Machine-learning estimates, not calculations

Task: estimate the ML-predicted r2SCAN+rVV10 result for Nb4N5(001) on a Co2MnSn(100) substrate.
Answer: ideal work of separation 3.59 J/m2

Task: estimate the ML-predicted r2SCAN+rVV10 result for Mo3Te4(10-11) on a ZrN(100) substrate.
Answer: ideal work of separation 1.48 J/m2

Task: estimate the ML-predicted r2SCAN+rVV10 result for I4/mmm ZrH2(101) on P-6m2 MoP(10-11).
Answer: ideal work of separation 3.06 J/m2

Q: What does ML-predicted r2SCAN+rVV10 give for Fe3Si(111) on a PtAl(111) substrate?
A: The ideal work of separation is 4.94 J/m2.

Task: estimate the ML-predicted r2SCAN+rVV10 result for Hf3Si2(110) on a Ti5Si3(10-10) substrate.
Answer: ideal work of separation 4.15 J/m2

Q: What does ML-predicted r2SCAN+rVV10 give for CoGa(110) on a PdGa(110) substrate?
A: The ideal work of separation is 2.92 J/m2.

Q: What does ML-predicted r2SCAN+rVV10 give for Fm-3m Co(100) on P-6m2 MoC(10-10)?
A: The ideal work of separation is 5.11 J/m2.

Task: estimate the ML-predicted r2SCAN+rVV10 result for P63/mmc V2AlC(0001) on C2/c SrAl4O7(110) (remark: this method failed a lab check: work of separation).
Answer: ideal work of separation 2.24 J/m2

Q: What does ML-predicted r2SCAN+rVV10 give for PtTe(0001) on a TiRu(100) substrate?
A: The ideal work of separation is 2.37 J/m2.

Task: estimate the ML-predicted r2SCAN+rVV10 result for Re(10-10) on a Li(100) substrate.
Answer: ideal work of separation 2.68 J/m2

Task: estimate the ML-predicted r2SCAN+rVV10 result for La2Pd2O5(100) on a BaPdS2(010) substrate.
Answer: ideal work of separation 1.2 J/m2

Q: What does ML-predicted r2SCAN+rVV10 give for NdTe(100) on a PbTe(110) substrate (remark: this method failed a lab check: work of separation)?
A: The ideal work of separation is 0.7 J/m2.

Task: estimate the ML-predicted r2SCAN+rVV10 result for P63/mmc Co(0001) on Pm-3m TbMg(111).
Answer: ideal work of separation 3.07 J/m2

Q: What does ML-predicted r2SCAN+rVV10 give for TiO2(100) (P42/mnm) on a RbErS2(10-14) substrate?
A: The ideal work of separation is 0.66 J/m2.

Q: What does ML-predicted r2SCAN+rVV10 give for ZrTe3(001) on a WN(0001) substrate?
A: The ideal work of separation is 1.86 J/m2.

Task: estimate the ML-predicted r2SCAN+rVV10 result for P-62m TaN(10-11) on P-421c Pd4S(001).
Answer: ideal work of separation 3.34 J/m2